Estimates for ideal, clean interfaces

Crystal, Functional, Remark, Ideal work of separation [J/m2]
Fm-3m Co2MnSi (110)/Cmc21 Sr2Nb2O7 (010) stack, ML-estimated r²SCAN+rVV10, this method failed a lab check: work of separation, 0.98
Pm-3m YPd3 (111)/Pbcm CaNb2O4 (010) stack, ML-estimated r²SCAN+rVV10, this method failed a lab check: work of separation, 1.46
Im-3m Nb (100)/P-6m2 MoP (10-10) stack, ML-estimated r²SCAN+rVV10, -, 4.89
Cmcm ZrGe2 (010)/Pm-3m VRh3 (110) stack, ML-estimated r²SCAN+rVV10, -, 4.59